formula	space group	method	electronic part of the relative permittivity (ε_el)
ZnCr2Te4	Fd-3m	ML-HSE06	11